Note: every value here is a machine-learned estimate of the named method's result; none was calculated or measured. Some random noise has been added.

For the trapping energy (energy released when the neutral cluster binds one more neutral interstitial) for silicon containing the Hf_i defect attached to the dopant-decorated vacancy Al3V, the ML-estimated HSE06 value is 1.8 eV.
For Hf substituting for Ge immediately neighbouring N occupying one Si site in SiGe, the ML-estimated HSE06 neutral binding energy (referenced to the two isolated neutral defects, positive if pairing is favoured) is about 2.98 eV.
In ML-estimated HSE06, the association energy (energy released on pairing, with all species neutral) associated with the 1NN complex of Pd at a site normally held by Ge with a vacant Ge site in Ge (Fd-3m) is about 1.9 eV.
Within the ML-estimated HSE06 approximation, the pair binding energy for Zr occupying one Ge site and an extra Li atom between lattice sites on neighbouring sites in SiGe, ordered as zinc blende (the real alloy is random) (remark: all defects neutral) takes the value 1.05 eV.
The ML-estimated HSE06 functional places the stepwise interstitial binding energy for a vacancy whose nearest neighbours include three Ge in silicon with the Li_i defect attached (remark: all defects neutral) at 1.7 eV.
The trapping energy (energy released when the neutral cluster binds one more neutral interstitial) obtained with ML-estimated HSE06 for the defect in silicon made by adding a single Li interstitial to the Mg2V cluster is 1.2 eV.
